## orthorhombic GaMn$_{4}$V$_{3}$ in Pmmm, no. 47, (111) surface
ML-r2SCAN results
work function: 4.03 eV

## monoclinic ThSiO$_{4}$ in P2$_{1}$/c, no. 14, v$_{O}^{×}$ center, O-rich conditions
ML-r2SCAN results
defect formation energy: 5.97 eV

## Ag3As2Ge3P6 in I-43m, (110) surface
ML-r2SCAN+rVV10 results
surface energy: 0.98 J/m²

## amorphous Sb38Se34Si28
ML-r2SCAN+D3 results
remark: a learned potential made the glass
formation energy: -0.08 eV/atom

## P4/mmm MnGa(001) on P-4m2 Si3Ge(110) [diamond structure (100)]
ML-r2SCAN+rVV10 with HSE06 band edges results
remark: this method failed a lab check
electron barrier: 0.40 eV

## monolayer BiOCl on NiTe2
ML-r2SCAN+rVV10 with HSE06 band edges results
remark: this method failed a lab check
electron barrier: -0.01 eV

## Cs4BaY6S12 in C2/m
ML-r2SCAN+rVV10 results
energy of formation: -2.25 eV per atom

## interface between crystalline Ir$_{3}$Ag and amorphous HfO$_{2}$
ML-r2SCAN results
remark: a learned potential made the glass; this method failed a lab check
effective work function: 4.88 eV

## orthorhombic Rh$_{2}$Ir$_{8}$Ti$_{6}$Pr$_{3}$Ba$_{6}$ in Amm2, no. 38
ML-r2SCAN results
remark: without LO-TO splitting
top optical phonon: 313 cm⁻¹

## amorphous yttrium lutetium silicon aluminum oxide (Y$_{0.39}$Lu$_{0.38}$Si$_{0.12}$Al$_{0.11}$O$_{1.56}$)
ML-r2SCAN+rVV10 results
remark: a learned potential made the glass
density: 6.32 g/cm³

## SrHfO$_{3}$/Ca$_{x}$Pb$_{1-x}$SnO$_{3}$ (x = 0.5) heterojunction, strained to LaYO$_{3}$ (001)
an ML model of a dielectric-dependent hybrid + SOC results
remark: this method failed a lab check
hole barrier from the first layer into the second: -0.94 eV

## Ni2SrNbO6 in P-1
ML-r2SCAN results
energy of formation: -2.19 eV per atom